Properties predicted by machine learning for real and hypothetical materials (not simulated directly)

AgGaTa4 in C2/m
functional: ML-r²SCAN
resistivity times mean free path: 13 ×10⁻¹⁶ Ω m²

Cs3K2AuAs2 in R-3m, neutral K vacancy, K-rich
functional: ML-r²SCAN+rVV10
unrelaxed formation energy: 1.8 eV

intermetallic Ag₃Zn₄Ni₄ in No. 2
functional: ML-r²SCAN
wavelength (dip in reflectance): 443 nm

intermetallic MgIr₂Zn₃ in No. 15
functional: ML-r²SCAN
states at Fermi level: 0.31 per eV per atom

Al₂Zr₃SiN in No. 227
functional: ML-r²SCAN
states at Fermi level: 0.41 per eV per atom

Ga₄Sc₁₂Te₃C₄S in No. 164
functional: ML-r²SCAN
lowest plasmon: 15 eV

LaTa2NbN6 in P-1
functional: ML-r²SCAN with spin–orbit coupling
conduction spin splitting: 0 meV

barium aluminum hydride BaAlH₅ in No. 4
functional: ML-r²SCAN
electronic polarisability: 10 Å³ per formula unit